A fitted model's guesses for real and hypothetical materials (not calculations):

AgYGeTe$_{3}$ [Cmcm, #63], point defect Vac$_\text{Ag}^{×}$ by ML-r2SCAN+rVV10 => vacancy-induced change in total magnetic moment 0.004 μ_B
Y$_{2}$Si$_{2}$As$_{2}$Se$_{5}$ [P4/mbm, #127], point defect Vac$_\text{Se}^{×}$ by ML-r2SCAN => vacancy-induced change in total magnetic moment -0.001 μ_B
Ag$_{2}$CaSiO$_{4}$ [Pc, #7], point defect Vac$_\text{O}^{×}$ by ML-HSE06 => vacancy-induced change in total magnetic moment 0.004 μ_B
Y$_{3}$ZnN [Pnma, #62], point defect Vac$_\text{N}^{×}$ by ML-r2SCAN => vacancy-induced change in total magnetic moment 0.002 μ_B